README: all listed values are machine-learned estimates of what the stated method would give and should not be cited as calculations or measurements. Some random noise has been added.

Within ML-estimated r2SCAN, the interfacial work of separation for the Al(111)/tetragonal zirconia-type HfO2(101) junction incorporating 0.43 ML of Al (remark: not checked against measurements) comes to 1.21 J/m².
ML-estimated r2SCAN | an interface between Mo3Ge (A15) and Si(111) containing Te occupying one Si site (remark: an idealized interface) | energy of segregation (dopant at the optimal interface site minus dopant in the semiconductor) | -1.6 eV
The ML-estimated HSE06 result for the neutral-state binding energy of Pd occupying one Ge site adjacent to Zr substituting for Ge in SiGe is 1.05 eV.
At the ML-estimated HSE06 level, the defect-pair binding energy for a pair of adjacent defects in rhombohedral LaAlO3 comprising a single Al interstitial and an extra Ni atom between lattice sites (remark: all defects neutral) is 0.6 eV.
